Estimated by a model fitted to DFT

[ML-HSE06] α-Al2O3, single Si atom replacing Al paired with In on the Al sublattice at nearest-neighbour distance: binding energy (positive if they attract) (In_Al(0) + Si_Al(-1) → In_Al–Si_Al(-1)) = 0.63 eV
[surrogate HSE06] monoclinic HfO2 [P21/c], Al on Hf's site next to Lu on Hf's site: neutral-state association energy = 1.52 eV
[ML-HSE06] 3C-SiC, substitutional silver on the carbon sublattice paired with chlorine in place of one carbon atom: pair binding energy at total charge -1 = 2.49 eV